Estimated by a model fitted to DFT

Formula & Space group & System & Functional & E$_{b}$ (neutral defects, positive means attraction) [eV] \\
\hline
HfO2 & Pca21 & W on Hf's site next to a vacancy of Hf & ML-HSE & 4.12 \\